1. CaBa$_{2}$BN$_{3}$ [P4/mmm, No. 123]: ML-r²SCAN polaron binding energy E$_{pol}$ (electron) 88 meV
2. Mg$_{2}$As$_{2}$O$_{7}$ [Imma, No. 74]: ML-r²SCAN polaron binding energy E$_{pol}$ (electron) 143 meV
3. Bi$_{2}$Ni$_{4}$Hf$_{3}$Sb$_{2}$ [C2, No. 5]: ML-r²SCAN polaron binding energy E$_{pol}$ (electron) 5 meV
4. NaLaO2 [R-3m]: ML-r²SCAN polaron binding energy E$_{pol}$ (electron) 212 meV
5. BiGd$_{3}$O$_{3}$ [P2$_{1}$2$_{1}$2, No. 18]: ML-r²SCAN polaron binding energy E$_{pol}$ (electron) 64 meV
6. CsVB2O6 [Pmn21]: ML-r²SCAN polaron binding energy E$_{pol}$ (electron) 284 meV
7. Ca4Ta6O19 [I23]: ML-r²SCAN polaron binding energy E$_{pol}$ (electron) 187 meV
8. SnPbTl$_{2}$S$_{4}$ [C2/c, No. 15]: ML-r2SCAN+rVV10 and r2SCAN polaron binding energy E$_{pol}$ (electron) 24 meV
9. Sm$_{2}$O$_{2}$CN$_{2}$ [P$\bar{3}$m1, No. 164]: ML-r²SCAN polaron binding energy E$_{pol}$ (electron) 153 meV
10. Mo$_{2}$Cr$_{2}$AlNaO$_{14}$ [R$\bar{3}$m, No. 166]: ML-r²SCAN polaron binding energy E$_{pol}$ (electron) 318 meV
11. MgSr$_{2}$Ge$_{2}$OF$_{6}$ [P$\bar{4}$2$_{1}$m, No. 113]: ML-r²SCAN polaron binding energy E$_{pol}$ (electron) 160 meV
12. BiAsO$_{3}$ [P2$_{1}$/c, No. 14]: ML-r2SCAN+rVV10 and r2SCAN polaron binding energy E$_{pol}$ (electron) 101 meV
13. LiGd2Pu2NbO9 [#15]: ML-r²SCAN polaron binding energy E$_{pol}$ (electron) 220 meV
14. SnMg$_{2}$K$_{9}$Cl$_{15}$ [P$\bar{1}$, No. 2]: ML-r2SCAN+rVV10 and r2SCAN polaron binding energy E$_{pol}$ (electron) 206 meV
15. InNaF$_{4}$ [Pbcn, No. 60]: ML-r²SCAN polaron binding energy E$_{pol}$ (electron) 201 meV
16. Mg32OTe31 [P-43m]: ML-r²SCAN polaron binding energy E$_{pol}$ (electron) 25 meV
17. P$_{4}$O$_{4}$Se$_{3}$ [Amm2, No. 38]: ML-r²SCAN polaron binding energy E$_{pol}$ (electron) 68 meV
18. SrAl2(AsO4)2F2 [P212121]: ML-r²SCAN polaron binding energy E$_{pol}$ (electron) 174 meV
19. Bi$_{15}$CuGd$_{11}$SbO$_{44}$ [P$\bar{1}$, No. 2]: ML-r²SCAN polaron binding energy E$_{pol}$ (electron) 166 meV
20. GaInCaSe$_{2}$Te$_{2}$ [R3m, No. 160]: ML-r²SCAN polaron binding energy E$_{pol}$ (electron) 11 meV
21. GeSi$_{2}$P$_{4}$ [C2, No. 5]: ML-r2SCAN+rVV10 and r2SCAN polaron binding energy E$_{pol}$ (electron) 3 meV
22. K3InF6 [P1]: ML-r²SCAN polaron binding energy E$_{pol}$ (electron) 214 meV
23. BaCsAsO$_{4}$ [Pnma, No. 62]: ML-r²SCAN polaron binding energy E$_{pol}$ (electron) 119 meV
24. BaMgBO$_{3}$F [Cm, No. 8]: ML-r²SCAN polaron binding energy E$_{pol}$ (electron) 171 meV